YScAlInO6 (space group P-4) | ML-r²SCAN | hole eff. mass 3.06 m_e